Estimated by a model fitted to DFT

MgAg(110)/copper(110)
functional: ML-predicted r2SCAN+rVV10
work of separation: 2.43 J/m²